amorphous W86Sr14 oxide by ML-r2SCAN+rVV10 (remark: a learned potential made the glass) => Young modulus 36.2 GPa